Rough figures, taken from calculations and perturbed at random.

This section concerns N incorporated on the O sublattice complexed with Si incorporated on the Al sublattice in rhombohedral lanthanum aluminate, whose metastable E_c − ε(3+/2+) in approximate HSE06 hybrid DFT is about 4.13 eV.
For the work of separation for HfC(100) on top of Mo5Si3(100), the approximate r²SCAN+rVV10 value is 3.38 J m-2.
Our approximate r2SCAN meta-GGA estimate of the E_mig for 3D diffusion for the Si–vacancy pair moving on the B sublattice in zinc-blende boron arsenide (2- charge state) is 4.16 eV.
The approximate r2SCAN meta-GGA migration energy (E_m) parallel to [0 0 1] for the S–vacancy pair moving on the O sublattice in rutile tin dioxide (2+ charge state) is 2.07 eV.
We consider the interface of PbTiO3 with BaxSr1−xTiO3 (x = 0.5) on NdGaO3(001) (remark: this method failed a lab check: barrier for electrons), for which the approximate dielectric-dependent hybrid + spin-orbit coupling conduction band discontinuity ΔE_c (positive if higher in Ba0.5Sr0.5TiO3) is 0.1 eV.
This section concerns Se on Si's site next to a vacancy of Si in diamond cubic Si (Fd-3m), whose E_bind (positive = bound) for Se_Si (q = +1) + V_Si (q = 0) ⇌ (Se_Si–V_Si) (q = +1) in approximate HSE06 hybrid DFT is 2.50 eV.
For the In0.5Al0.5As/InP(001) heterojunction with an interfacial Cu interstitial (1.43×10¹⁴ per cm²), the energy difference, interfacial interstitial minus principal interface site expected from approximate HSE06 hybrid DFT is about -0.02 eV.
For Na on Zn's site next to a vacancy of Zn in zinc-blende ZnS (F-43m) (remark: Na_Zn–v_Zn can rearrange into a lower defect), approximate r2SCAN meta-GGA gives the minimum energy found with respect to the nearest pair for charge -3 and defect–defect distance 5.39 Å as -0.30 eV.
Question: For a (10-15) grain boundary in Ru with C in hole 1 and C in hole 3 and O for its tight atom, what is the E_seg per defect in approximate HSE06 (Ansatz, on a learned potential's structure, coarse mesh)? Answer: -1.6 eV.
Evaluating the metastable E_c − ε(0/−) for Ta incorporated on the Zr sublattice complexed with the O self-interstitial in monoclinic zirconia with approximate HSE06 hybrid DFT gives about 2.84 eV.
For the E_seg (relative to bulk GaN) for the In0.25Ga0.75N/GaN(0001) heterojunction with an interfacial H interstitial (2.85×10¹⁴ per cm²), the approximate r2SCAN meta-GGA value is -0.5 eV.
The short answer is that the approximate r2SCAN meta-GGA ε(+/0) − E_v for interstitial Mn in diamond cubic Si (Fd-3m) is -0.3 eV.
With exchange and correlation described by approximate HSE06 + spin-orbit coupling, the conduction band discontinuity ΔE_c (positive if higher in In0.1875Ga0.8125As) for In0.6875Al0.3125P/In0.1875Ga0.8125As on GaAs(001) is about -0.2 eV.
